calcium yttrium telluride CaY₂Te₄ (space group Pnma, no. 62), (201) surface plane; ML-r2SCAN meta-GGA; E_vac − E_VBM 5.31 eV